Machine-learning estimates for materials that may not exist (not calculations).

| compound | method | specific interfacial energy [J/m^2] |
|---|---|---|
| Sm on InAs(001) | ML-r2SCAN | -3.38 |
| Nb3Au deposited on Ge(001) | ML-r2SCAN | 0.58 |
| Mo3Si on AlN(0001) | ML-r2SCAN | 2.63 |
| NbO on Si(110) | ML-r2SCAN | -0.30 |
| TiNi deposited on β-Ga2O3(100) | ML-r2SCAN | -3.18 |
| Y2Au deposited on Si(110) | ML-r2SCAN | -0.16 |
| Ru2B3 deposited on AlN(10-10) | ML-r2SCAN | 2.22 |
| TaGe2 on AlP(001) | ML-r2SCAN | 1.37 |
| HfRh on ZnO(000-1) | ML-r2SCAN | -3.43 |
| Ni2Ge deposited on ZnTe(110) | ML-r2SCAN | 1.21 |
| VN on AlGaSb2(110) | ML-r2SCAN | 0.76 |
| V3Pt deposited on InGaP2(110) | ML-r2SCAN | 0.69 |
| HfMo2 deposited on In2AsP(110) | ML-r2SCAN | 0.22 |
| Ru2P deposited on diamond(001) | ML-r2SCAN | 3.98 |
| Ta5Sb4 deposited on Si(001), with segregated Te | ML-r2SCAN | 1.07 |
| Ni3Ge deposited on c-BN(001) | ML-r2SCAN | 4.28 |
| Y5Si3 on InP(110) | ML-r2SCAN | -1.23 |
| TaNi2 deposited on CdZnTe2(110) | ML-r2SCAN | 1.20 |
| Co deposited on InGaP2(001) | ML-r2SCAN | 1.16 |
| PdGe deposited on InGaP2(001) | ML-r2SCAN | 0.76 |
| PtZn on AlN(000-1) | ML-r2SCAN | 1.92 |
| OsB2 deposited on GaAs(001) | ML-r2SCAN | 1.82 |
| Y deposited on H-terminated diamond(110) | ML-r2SCAN | 0.04 |
| PdSb2 deposited on Ga2AsP(001) | ML-r2SCAN | 0.95 |